crystal	space group	functional	remark	result
AlAgCeH2	#194	ML-r2SCAN	-	spectral width of the hyperbolic regime 0.000 eV
BeO(10−10) (wurtzite type) with a Hf(0001) overlayer	-	ML-r²SCAN+rVV10	this method failed a lab check	W_ad (capped at 2γ_metal) 1.16 J/m2
GaPd2Mg6	#12	ML-r2SCAN	-	interconnect figure of merit ρλ 13.9 ×10⁻¹⁶ Ω m²
orthorhombic Pb3O4(100)/kesterite-type Cu2ZnSnS4(100) stack	-	ML-r²SCAN+rVV10 with HSE06 band edges	-	CBO (Pb3O4 relative to Cu2ZnSnS4) -0.39 eV
Tb2TeO6	#150	ML-r²SCAN shifted to the HSE06 gap	-	refractive index at 589 nm (E ⊥ c) 1.92
La(CO3)F (lanthanum fluorocarbonate)	#189	ML-r2SCAN	-	longitudinal g_max 91 mV m/N
SnMgAg2Te4	#121	ML-r²SCAN+rVV10 shifted to the HSE06 gap	-	real part of the refractive index for E ∥ c at 589 nm 3.01
Zn3ScGaO6	R3m	ML-r2SCAN	-	phonon free energy F_ph(50 K) 64.2 meV/atom
Mg2Ba3S5	I-4m2	ML-HSE06	-	predicted min. direct gap (incl. SOC) 3.23 eV
Sc5P3Se15	#82	ML-r²SCAN+rVV10 and r²SCAN	-	polaronic hole mass 1.75 m0
Ge9Na2Zn	#123	ML-r2SCAN	-	density of states at the Fermi level 0.146 per eV per atom
RuSb on Ga2AsSb(001)	-	ML-r²SCAN with HSE06 band edges	this method failed a lab check	p-type Schottky barrier height 0.16 eV
P21/c Mg3P2O8(011) on F-43m ZnS(110)	-	ML-r²SCAN+rVV10	-	interface dipole Δ 0.03 eV
Zn3NiCa	#74	ML-r2SCAN	-	imaginary part of the dielectric function at 633 nm 15.8
Na3GeTe3	P21/c	ML-r2SCAN	-	r2SCAN E_g w/o SOC 1.70 eV
Li4As2O7 (lithium pyroarsenate)	#15	ML-r2SCAN	-	n-type DOS effective mass 0.63 m0